A machine-learned model estimated all of the following values to approximate the stated functional; they are not calculations or measurements. Some random noise has been added.

We consider interstitial N immediately neighbouring the Mn-on-Si substitution in silicon, for which the ML-estimated HSE06 binding energy (separated minus paired, all defects neutral) is about 1.7 eV.
Within the ML-estimated r2SCAN approximation, the separation energy per unit area (after relaxation, impurity kept on the side that minimizes the energy) for the In(101)/MoSi-ended Mo3Si(001) (A15 structure) stack with H at a coverage of 1/3 ML between the layers (remark: not checked against measurements) takes the value 1.3 J/m2.
For a system consisting of one Ni atom in an interstitial position and an extra Zr atom between lattice sites side by side in polar orthorhombic HfO2, the ML-estimated HSE06 pair binding energy (neutral charge states, negative if unbound) is 0.6 eV.
We report the ML-estimated r2SCAN solute segregation energy (energy with the dopant at its preferred interface site less that with it in the semiconductor) for Nb at an interstitial site at the plane of contact between NiSi2 and Si(110) (remark: an idealized interface) as -2.4 eV.
